Crystal, Symmetry, Method, Second-order elastic constant C12 [GPa]
VMoPt₂, Cmmm, ML-r2SCAN, 181
NbNiRhAl, P4mm, ML-r2SCAN, 128
ZnBeSi₂O₆, Ibam, ML-r2SCAN, 58
Nb8Pd, I4/mmm, ML-r2SCAN, 146
La₂RuPt₃Mo₄, P-4m2, ML-r2SCAN, 133
ScCo₃, P6₃/mmc, ML-r2SCAN, 134
Li₂₄RuNb₇O₂₈, P1, ML-r2SCAN, 65
Ba₄HfF, Cmcm, ML-r2SCAN, 11